tetragonal Ni₂MoPtS₄O₃ (I4₁md) was studied in ML-r²SCAN+U (remark: without LO-TO splitting), where its top optical phonon equals 754 cm-1.
Cr(SeO4)F (P-1) was studied in ML-r²SCAN+U (remark: without LO-TO splitting), where its top optical phonon equals 937 cm-1.